Output of a DFT surrogate for materials that may not exist (not first-principles results):

Within ML-hybrid DFT (HSE06), Co₄Ga₂S₆O₂₅ (P1̄) is found to have an electronic permittivity of 2.82.
The (1 1 0) face of LiAlO₂ (I4̄2d) was studied in ML-r2SCAN+rVV10, where its surface energy equals 1.87 J/m².